Surrogate-model predictions for real and hypothetical materials:

| Compound | Space group | Functional | Result |
|---|---|---|---|
| AlCuF4 | C2/c | ML-r²SCAN | C12 34 GPa |
| LiPrI3O11 | P21/c | ML-r2SCAN+rVV10 | phonon band centre 351 1/cm |
| SrAuCuSb2 | I-4m2 | ML-r²SCAN | reflectivity (550 nm) 48.2 % |
| La8AlGa7Ir8 | Ima2 | ML-r²SCAN | width of the photon-energy range with hyperbolic dispersion 0.000 eV |